ML estimates for possibly hypothetical materials:

When (Al2O3)0.263(SiO2)0.496(La2O3)0.241 glass is calculated with ML-DFT (r2SCAN) (remark: a learned potential made the glass), the estimated band gap (tail states included) is 4.4 eV.
We ran ML-DFT (r2SCAN) on the (103) surface of MoFeGa2 in P4/mmm and found that its WF is 4.5 eV.
When GaScAlTe5 in P-1, #2 is calculated with ML-r²SCAN+rVV10, the enthalpy of formation is -0.7 eV per atom.
When MgAl2S4 (magnesium thioaluminate) in I-4, #82 is calculated with ML-DFT (r2SCAN), the ion-clamped dielectric constant (r²SCAN) is 4.2.
When Sb deposited on c-BN(110) is calculated with ML-DFT (r2SCAN), the γ_int is 3.4 J/m2.
We ran ML-r²SCAN+rVV10 on a film of Zr5Ge3(0001) on TlAlF4(001) (remark: this method failed a lab check) and found that its W_sep is 1.1 J/m2.
We ran ML-DFT (r2SCAN) on Y3MnTlTe7 in P63 and found that its m_h is 0.7 m_0.
When Tl3AlMo2O9 in P-3m1, #164 is calculated with ML-DFT (r2SCAN), the electron band mass is 1.1 m_0.
When the Mo(110)/BaO-terminated cubic perovskite-type BaSnO3(001) interface is calculated with ML-r²SCAN+rVV10 with HSE06 band edges, the n-SBH is -0.6 eV.
When RhAsS in Pmn21 (at 300 K) is calculated with ML-r²SCAN+rVV10, the lattice thermal conductivity without isotope scattering is 40 W m-1 K-1.
We ran ML-DFT (r2SCAN) on the (111) surface plane of Sr2TiO4 (strontium orthotitanate) in Fddd, #70 (from the bulk band edges) and found that its E_vac − E_VBM is 4.0 eV.
When the Fe(110)/orthorhombic perovskite-type NaTaO3(120) interface is calculated with ML-r²SCAN+rVV10 with HSE06 band edges, the n-SBH is 0.1 eV.
We ran ML-DFT (r2SCAN) on the (21-34) surface plane of ScTlF6 in R-3, #148 and found that its E_vac − E_VBM is 9.4 eV.
We ran ML-r²SCAN+rVV10 with HSE06 band edges on P-3m1 ZrTe2(0001) on Fm-3m ZrO2(111) (remark: this method failed a lab check) and found that its n-SBH is 2.3 eV.
We ran ML-DFT (r2SCAN) on Zr on Ga2AsSb(001) and found that its γ_int is -1.6 J/m2.
When W2Ir21B6 in Fm-3m, #225 is calculated with ML-DFT (r2SCAN), the average linear thermal expansivity at T = 300 K is 7 ppm/K.